Surrogate-model predictions

compound & method & work of separation [J/m²] \\
\hline
cubic YPd$_{3}$(110) covered by fcc Ag(111) & surrogate r2SCAN+rVV10 & 2.54 \\